Estimates, from a fitted model

For each compound: ML-estimated volume per atom [Å³/atom]; ML-estimated formation enthalpy [eV/atom]; ML-estimated total thermal conductivity [W/(m K)]; ML-estimated bulk modulus [GPa]
Li5Ta3: 18.09, 0.14, 24.8, 46.0
Cd5In2Te8: 33.6, -0.46, 1.54, 30.8
HMo2NRb3S13: 24.5, -0.59, 0.98, 15.8
La3Cd3Si2SbO14 (C2): 13.93, -2.75, 1.43, 117
monoclinic Al2C15Cl2N8O (P2_1, no. 4): 17.36, 0.08, 4.81, 15.7
NiH4O2: 7.21, -0.91, 2.96, 45.0
PdSb3Zr5: 21.1, -0.90, 7.6, 119
hexagonal BaCFKO3 (P-6m2, no. 187): 17.09, -2.63, 1.48, 44.8
AgCs4F16Ru2: 18.53, -2.31, 0.69, 20.2
AlGe5La8: 28.8, -0.82, 0.88, 57
Ag7IF4O: 17.02, -0.84, 0.402, 55
NaSmP4S12: 24.1, -0.73, 1.21, 22.7
NaB0.98Ag0.02H3C6F5: 11.75, -1.12, 1.81, 12.9
Ca3Ce2Ir2.76Ru0.24O14: 12.89, -2.36, 3.37, 128
NaSn4As3O12: 14.76, -1.72, 2.10, 58
CsNb2Se6: 28.6, -0.94, 0.98, 21.2
AsCdKS4: 26.3, -0.67, 1.15, 20.5
CuInSe4Si: 24.2, -0.56, 1.62, 42.9
La2B5: 13.93, -0.57, 31.5, 127
As2O9Rb2S: 15.87, -1.76, 1.42, 35.8
Ti2Cu0.75Au0.25: 15.76, -0.15, 22.7, 131
LiBN4O8: 11.82, -0.75, 1.83, 19.7
calcium nitride chloride: 19.09, -1.81, 4.79, 66
Cl9F32N4NbTe10: 18.84, -1.67, 0.70, 13.4